Predictions of a model fitted to DFT for known or invented materials:

ML-r2SCAN predicts that SnZn<sub>2</sub>Zr<sub>2</sub> (P4/mbm) has a modulus of elasticity in shear of 64 GPa.

ML-r2SCAN gives AuIr<sub>6</sub>Sn<sub>4</sub>Fe<sub>2</sub>Zr<sub>5</sub> (P6<sub>3</sub>mc) a modulus of elasticity in shear of 65 GPa.

ML-r2SCAN gives Li2Y3SbPbS8 (Pmc21) a modulus of elasticity in shear of 29.7 GPa.

ML-r2SCAN predicts that ReTcAlB2 (Cmcm) has a modulus of elasticity in shear of 154 GPa.

ML-r2SCAN predicts that InRa<sub>2</sub>AsO<sub>6</sub> (Fm-3m) has a modulus of elasticity in shear of 86 GPa.

ML-r2SCAN+rVV10 gives TlTbRbSBr<sub>5</sub> (C2/c) a modulus of elasticity in shear of 6.1 GPa.

ML-r2SCAN gives PdCoGa<sub>10</sub>Ba (I4/mmm) a modulus of elasticity in shear of 36.1 GPa.

ML-r2SCAN gives BaPt5Se12 (P-1) a modulus of elasticity in shear of 17.4 GPa.